Neural-network predictions for possibly hypothetical materials:

## MoNi4 in contact with InAlP2(001)
ML-r2SCAN meta-GGA results
interface energy: 0.1 J/m²

## ScPt3 in contact with GaN(10-10)
ML-r2SCAN meta-GGA results
interface energy: 1.1 J/m²

## Y2Th3PaC5 (space group C2/m, monoclinic)
ML-r2SCAN meta-GGA results
bulk modulus: 104 GPa

## amorphous As50Sn10S40
ML-r²SCAN+D3 results
remark: a learned potential made the glass
formation energy: 0.0 eV/atom

## LiLa(IO3)4 (space group P-1, triclinic)
ML-r²SCAN+rVV10 results
remark: without LO-TO splitting
highest zone-center phonon: 840 cm-1

## Pd(111) on HfO2(210) (polar orthorhombic hafnia structure)
ML-r²SCAN+rVV10 results
remark: this method failed a lab check
work of separation: 1.5 J/m²

## In0.8125Ga0.1875As0.625Sb0.375/Al0.9375Ga0.0625Sb heterojunction, strained to In0.125Al0.875Sb (001)
ML-HSE06 with spin–orbit coupling results
remark: this method failed a lab check
electron barrier from the first layer into the second: 1.3 eV

## zinc indate (space group Fd-3m, cubic), Zn_{i} diffusion, ion charge: 2, path: the easiest
ML-r²SCAN on a learned potential's paths results
migration barrier: 0.8 eV

## ZrCuGe (space group Pnma)
ML-r2SCAN meta-GGA results
plasma frequency: 3.2 eV

## (110) Sc6Ru2In surface (space group Immm, orthorhombic)
ML-r2SCAN meta-GGA results
work function: 3.7 eV

## Ta6GaBiN12 (space group C2/c, monoclinic)
ML-r2SCAN meta-GGA results
electronic permittivity by r2SCAN: 10

## Co3Mg3La2 (space group Pmmm)
ML-r2SCAN meta-GGA results
formation energy: 0.0 eV/atom

## lithium nitridoborate (space group P21/c, monoclinic)
ML-HSE06 hybrid DFT results
electronic permittivity: 3.5

## SrMg2As2 (space group P-3m1, trigonal), Se atom occupying an As lattice site
ML-r²SCAN+rVV10 with HSE06 band edges results
remark: further charges may be stable
transition level above valence band (+1/0): 1.9 eV

## (001) MgBe2Sc2Ti2O10 surface (space group P21/c, monoclinic), from the bulk band edges
ML-r2SCAN meta-GGA results
ionization potential: 6.6 eV

## Lu2ZnSe4 (space group P63mc, hexagonal)
ML-r²SCAN+rVV10 results
formation energy: -1.7 eV/atom

## In0.25Ga0.75As/Al0.4375Ga0.5625As on InP(110)
ML-HSE06 with spin–orbit coupling results
remark: this method failed a lab check
hole barrier from the first layer into the second: 0.2 eV

## Li4ScHf2N5 (space group P21, monoclinic)
ML-r2SCAN meta-GGA results
bulk modulus: 145 GPa

## monolayer α-In2Se3 (octahedral In down) on NiSi2(111)
ML-r²SCAN+rVV10 with HSE06 band edges results
remark: this method failed a lab check
electron barrier: -0.4 eV

## LuY2Ga3O9 (space group P63cm), (11-20) surface, from the bulk band edges
ML-r²SCAN+U results
ionization potential: 6.4 eV

## LaHf12Zn5SnRh2 (space group I-42m)
ML-r2SCAN meta-GGA results
formation energy: -0.3 eV/atom

## Ge12NiTi11O48 (space group Cmmm)
ML-HSE06 hybrid DFT results
estimated band gap: 2.2 eV

## Ge0.875Sn0.125/AlAs0.75Sb0.25 heterojunction, strained to Si (110)
ML-HSE06 with spin–orbit coupling results
remark: this method failed a lab check
hole barrier from the first layer into the second: 1.0 eV

## ZrPt3 in contact with c-BN(001)
ML-r²SCAN with HSE06 band edges results
remark: this method failed a lab check
electron barrier: 3.6 eV

## (0001) Co3Ta7O19 surface (space group P63/m, hexagonal), from the bulk band edges
ML-r2SCAN meta-GGA results
ionization potential: 4.7 eV

## AlPO4·H2O (space group C2/c)
ML-r2SCAN meta-GGA results
hole mass: 3 m_e

## Cs24S7MoO28 (space group P1, triclinic)
ML-r²SCAN+U results
shear modulus: 8 GPa

## ZrPd3 on H-terminated diamond(001)
ML-r²SCAN with HSE06 band edges results
remark: this method failed a lab check
electron barrier: 4.6 eV

## C12H8HgSb4O2 (space group P21/c, monoclinic)
ML-r²SCAN+rVV10 results
hole mass: 1.5 m_e

## cubic NbRuSb(110)/cubic TiPtSn(110) stack
ML-r²SCAN+rVV10 with HSE06 band edges results
valence offset (film less substrate): -0.1 eV

## LaGa0.75Lu0.25O3/CaSnO3 heterojunction, strained to BiAl0.25Sc0.75O3 (001)
an ML model of a dielectric-dependent hybrid with spin–orbit coupling results
remark: this method failed a lab check
electron barrier from the first layer into the second: -2.2 eV

## non-crystalline 52.9ZnO·41.3GeO2·5.8B2O3
ML-r²SCAN+rVV10 results
remark: a learned potential made the glass
density: 4.7 g/cm³